Estimates for ideal, clean interfaces

| compound | method | remark | result |
|---|---|---|---|
| Fm-3m PtIn2(110) on P4/mmm FePt(101) | ML-estimated r²SCAN+rVV10 | - | work per unit area to separate the interface into two free surfaces 2.69 J m⁻² |
| interface between Ir(001) and B-terminated aluminium diboride-structured NbB2(0001) | ML-estimated r²SCAN+rVV10 | this method has passed no lab check, and failed one on pairs that react | reversible work per unit area to separate the interface into two free surfaces 5.16 J m⁻² |
| Pnnm PtGe2(101) on Fm-3m KCl(100) | ML-estimated r²SCAN+rVV10 | this method failed a lab check: work of separation | work per unit area to separate the interface into two free surfaces 0.46 J m⁻² |
| Cu(110)/CuSe2(010) | ML-estimated r²SCAN+rVV10 | - | work per unit area to separate the interface into two free surfaces 2.14 J m⁻² |
| MnIr(112)/Pt2B(0001) | ML-estimated r²SCAN+rVV10 | - | work per unit area to separate the interface into two free surfaces 3.89 J m⁻² |
| β-Co(100)/In(001) | ML-estimated r²SCAN+rVV10 | - | work per unit area to separate the interface into two free surfaces 2.38 J m⁻² |
| R-3m SrSn2As2(0001) on P42/mnm MoO2(101) | ML-estimated r²SCAN+rVV10 | - | work per unit area to separate the interface into two free surfaces 0.86 J m⁻² |
| AlTi4N3(0001)/YIr2(111) | ML-estimated r²SCAN+rVV10 | - | work per unit area to separate the interface into two free surfaces 4.22 J m⁻² |
| LaSn3(100)/ZrRu(100) | ML-estimated r²SCAN+rVV10 | - | work per unit area to separate the interface into two free surfaces 4.13 J m⁻² |
| LiI(110)/cubic CsPbBr3(110) | ML-estimated r²SCAN+rVV10 | - | work per unit area to separate the interface into two free surfaces 0.3 J m⁻² |
| Pbcn W2C(101) on P4/mbm Nb3Si2(100) | ML-estimated r²SCAN+rVV10 | - | work per unit area to separate the interface into two free surfaces 5.2 J m⁻² |
| NbAs(103)/RbCl(100) | ML-estimated r²SCAN+rVV10 | this method failed a lab check: work of separation | work per unit area to separate the interface into two free surfaces 0.36 J m⁻² |